Machine-learning estimates, not calculations

When the LaCu₂(101̄1)/PdTe(0001) interface is calculated with ML-r2SCAN+rVV10, the work of separation per unit area is 2.38 J/m².
We ran ML-r2SCAN+rVV10 on the Ir(100)/SrNb₆O₁₆(010) interface (remark: this method failed a lab check: work of separation) and found that its work of separation per unit area is 1.95 J/m².
We ran ML-r2SCAN+rVV10 on the ErMg(111)/Ti₂InN(0001) interface and found that its work of separation per unit area is 3.3 J/m².
We ran ML-r2SCAN+rVV10 on the Mg(0001)/LuIr₂(110) interface and found that its work of separation per unit area is 3.2 J/m².
We ran ML-r2SCAN+rVV10 on the Ba₃P₁₄(010)/La₂O₂Se(011̄1) interface and found that its work of separation per unit area is 0.47 J/m².
When the HoTe(100)/Mg₃Sb₂(101̄1) interface is calculated with ML-r2SCAN+rVV10 (remark: this method failed a lab check: work of separation), the work of separation per unit area is 0.76 J/m².
When the BaNbO₃(100)/monoclinic MoO₂(010) interface is calculated with ML-r2SCAN+rVV10, the work of separation per unit area is 2.02 J/m².
We ran ML-r2SCAN+rVV10 on Fm-3m Co(111) on Pm-3n Nb3Sn(100) and found that its work of separation per unit area is 3.59 J/m².
We ran ML-r2SCAN+rVV10 on Ni(111) deposited on TiO₂(110) (brookite type) (remark: this method failed a lab check: a work of adhesion's change between two substrates) and found that its interface separation energy is 1.11 J/m².
We ran ML-r2SCAN+rVV10 on the Li₃Sb(111)/RuAl₂(001) interface and found that its work of separation per unit area is 1.15 J/m².
We ran ML-r2SCAN+rVV10 on Fddd TiGe2(010) on Im-3m Cs(111) and found that its work of separation per unit area is 0.97 J/m².
We ran ML-r2SCAN+rVV10 on the Bi₂O₂Se(101)/CdTe(110) interface and found that its work of separation per unit area is 0.26 J/m².
We ran ML-r2SCAN+rVV10 on I-43d Cu15Si4(110) on R-3m LiPb(01-12) and found that its work of separation per unit area is 1.84 J/m².
We ran ML-r2SCAN+rVV10 on R-3m NaScO2(0001) on R-3m Sr3V2O8(0001) and found that its work of separation per unit area is 1.65 J/m².
We ran ML-r2SCAN+rVV10 on the MoSe₂(0001)/PbSe(111) interface and found that its work of separation per unit area is 0.28 J/m².
When the LaSe(100)/HfMo₂(110) interface is calculated with ML-r2SCAN+rVV10, the work of separation per unit area is 1.94 J/m².